Compound	Theory	Result
GaP/AlP₀.₄₃₇₅As₀.₅₆₂₅ heterojunction grown on GaAs(001)	ML-HSE06 with spin–orbit coupling	predicted band gap of GaP 1.56 eV
In0.4375Ga0.5625P/GaAs0.8125P0.1875 on Ge(110)	ML-HSE06 with spin–orbit coupling	predicted band gap of In₀.₄₃₇₅Ga₀.₅₆₂₅P 1.98 eV
Ga₀.₉₃₇₅In₀.₀₆₂₅As/GaSb₀.₀₆₂₅P₀.₉₃₇₅ heterojunction grown on Si(001)	ML-HSE06 with spin–orbit coupling	predicted band gap of In₀.₀₆₂₅Ga₀.₉₃₇₅As 1.05 eV
In₀.₁₂₅Al₀.₂₅Ga₀.₆₂₅Sb/In₀.₆₂₅Al₀.₂₅Ga₀.₁₂₅P heterojunction grown on In₀.₃₇₅Al₀.₆₂₅As(001)	ML-HSE06 with spin–orbit coupling	predicted band gap of In₀.₁₂₅Al₀.₂₅Ga₀.₆₂₅Sb 0.67 eV
Si0.0625Ge0.9375/Si0.75Ge0.25 on In0.1875Ga0.8125P(001)	ML-HSE06 with spin–orbit coupling	predicted band gap of Si₀.₀₆₂₅Ge₀.₉₃₇₅ 0.75 eV
InAs/AlSb₀.₉₃₇₅As₀.₀₆₂₅ heterojunction grown on InP(001)	ML-HSE06 with spin–orbit coupling	predicted band gap of InAs 0.326 eV
In0.0625Al0.3125Ga0.625As0.25P0.75/InAs0.4375P0.5625 on In0.625Al0.375As(001)	ML-HSE06 with spin–orbit coupling	predicted band gap of In₀.₀₆₂₅Al₀.₃₁₂₅Ga₀.₆₂₅As₀.₂₅P₀.₇₅ 1.01 eV
Al₀.₅Ga₀.₅As₀.₆₂₅Sb₀.₃₇₅/ZnTe₀.₂₅Se₀.₇₅ heterojunction grown on MgS₀.₈₁₂₅Se₀.₁₈₇₅(110)	ML-HSE06 with spin–orbit coupling	predicted band gap of Al₀.₅Ga₀.₅As₀.₆₂₅Sb₀.₃₇₅ 1.25 eV
GaSb₀.₆₂₅As₀.₃₇₅/Ga₀.₄₃₇₅Al₀.₅₆₂₅As heterojunction grown on InAs(001)	ML-HSE06 with spin–orbit coupling	predicted band gap of GaAs₀.₃₇₅Sb₀.₆₂₅ 0.350 eV
In₀.₆₂₅Al₀.₃₇₅As₀.₅₆₂₅P₀.₄₃₇₅/In₀.₂₅Al₀.₄₃₇₅Ga₀.₃₁₂₅As₀.₅P₀.₅ heterojunction grown on GaAs(001)	ML-HSE06 with spin–orbit coupling	predicted band gap of In₀.₆₂₅Al₀.₃₇₅As₀.₅₆₂₅P₀.₄₃₇₅ 1.65 eV
Ga₀.₅In₀.₅As/In₀.₀₆₂₅Al₀.₉₃₇₅As₀.₁₂₅P₀.₈₇₅ heterojunction grown on GaP(110)	ML-HSE06 with spin–orbit coupling	predicted band gap of In₀.₅Ga₀.₅As 0.518 eV
GaSb/Al₀.₅In₀.₅As heterojunction grown on GaSb(001)	ML-HSE06 with spin–orbit coupling	predicted band gap of GaSb 0.59 eV
Cd₀.₅Zn₀.₅S/InP heterojunction grown on Ge(110)	ML-HSE06 with spin–orbit coupling	predicted band gap of Zn₀.₅Cd₀.₅S 2.57 eV
Ge₀.₃₇₅Si₀.₆₂₅/Ga₀.₅In₀.₅P heterojunction grown on AlAs(001)	ML-HSE06 with spin–orbit coupling	predicted band gap of Si₀.₆₂₅Ge₀.₃₇₅ 0.80 eV
InP/AlAs₀.₄₃₇₅P₀.₃₁₂₅Sb₀.₂₅ heterojunction grown on GaSb(110)	ML-HSE06 with spin–orbit coupling	predicted band gap of InP 0.75 eV
Ga₀.₀₆₂₅Al₀.₉₃₇₅N/AlP heterojunction grown on GaN(0001)	ML-HSE06 with spin–orbit coupling	predicted band gap of Al₀.₉₃₇₅Ga₀.₀₆₂₅N 4.58 eV
Al₀.₈₁₂₅In₀.₁₈₇₅As/AlSb₀.₈₇₅P₀.₁₂₅ heterojunction grown on In₀.₅₆₂₅Al₀.₄₃₇₅As(001)	ML-HSE06 with spin–orbit coupling	predicted band gap of In₀.₁₈₇₅Al₀.₈₁₂₅As 1.70 eV
ZnSe0.625Te0.375/CdS on InP(110)	ML-HSE06 with spin–orbit coupling	predicted band gap of ZnSe₀.₆₂₅Te₀.₃₇₅ 1.76 eV
AlP₀.₁₈₇₅As₀.₈₁₂₅/Al₀.₉₃₇₅Ga₀.₀₆₂₅As₀.₀₆₂₅P₀.₉₃₇₅ heterojunction grown on GaAs(110)	ML-HSE06 with spin–orbit coupling	predicted band gap of AlAs₀.₈₁₂₅P₀.₁₈₇₅ 1.99 eV
In0.9375Ga0.0625As/MgS0.375Se0.625 on InP(001)	ML-HSE06 with spin–orbit coupling	predicted band gap of In₀.₉₃₇₅Ga₀.₀₆₂₅As 0.348 eV
AlP₀.₅₆₂₅As₀.₄₃₇₅/Al₀.₆₈₇₅In₀.₃₁₂₅P heterojunction grown on InP(001)	ML-HSE06 with spin–orbit coupling	predicted band gap of AlAs₀.₄₃₇₅P₀.₅₆₂₅ 1.50 eV
In₀.₃₁₂₅Al₀.₅₆₂₅Ga₀.₁₂₅P/Al₀.₁₂₅Ga₀.₈₇₅As₀.₇₅P₀.₂₅ heterojunction grown on GaAs(001)	ML-HSE06 with spin–orbit coupling	predicted band gap of In₀.₃₁₂₅Al₀.₅₆₂₅Ga₀.₁₂₅P 2.08 eV
MgTe₀.₁₈₇₅S₀.₈₁₂₅/ZnSe heterojunction grown on Si₀.₇₅Ge₀.₂₅(001)	ML-HSE06 with spin–orbit coupling	predicted band gap of MgS₀.₈₁₂₅Te₀.₁₈₇₅ 2.69 eV
Ge/ZnS₀.₁₂₅Se₀.₆₂₅Te₀.₂₅ heterojunction grown on Si₀.₂₅Ge₀.₇₅(001)	ML-HSE06 with spin–orbit coupling	predicted band gap of Ge 0.73 eV